Estimated by a model fitted to DFT

Crystal	Theory	Remark	Work of separation W_sep [J m⁻²]
cubic YIr2(110) on cubic InP(110)	ML-estimated r²SCAN+rVV10	this method failed a lab check: work of separation	2.61
cubic MnS(100) on tetragonal Bi2O2Se(103)	ML-estimated r²SCAN+rVV10	-	0.7
Pm-3m YPd3(100) on Pnma SrSnO3(010)	ML-estimated r²SCAN+rVV10	this method failed a lab check: work of separation	3.65
orthorhombic Sr2Sn(100) on tetragonal NiSi3P4(100)	ML-estimated r²SCAN+rVV10	-	1.63
orthorhombic Ag2SiO3(001) on orthorhombic AlTaO4(010)	ML-estimated r²SCAN+rVV10	-	1.28
olivine-type BeAl2O4(100)/Pd(001) interface	ML-estimated r²SCAN+rVV10	this method failed a lab check: a work of adhesion's change between two substrates	1.73
hexagonal Ti2AlN(10-10) on TiO2(100) (P4_2/mnm)	ML-estimated r²SCAN+rVV10	this method failed a lab check: work of separation	1.56
tetragonal NbIr(110) on rhombohedral Ni3S2(10-11)	ML-estimated r²SCAN+rVV10	-	3.38
tetragonal Sn(100) on orthorhombic NdBO3(011)	ML-estimated r²SCAN+rVV10	this method failed a lab check: work of separation	0.57
cubic Ir2P(110) on cubic Mg2Sn(110)	ML-estimated r²SCAN+rVV10	this method failed a lab check: work of separation	2.55
orthorhombic Nb3B4(001) on tetragonal Sr4P2O(110)	ML-estimated r²SCAN+rVV10	this method failed a lab check: work of separation	1.11
cubic Fe(100) on cubic BaZrO3(110)	ML-estimated r²SCAN+rVV10	this method failed a lab check: work of separation	1.27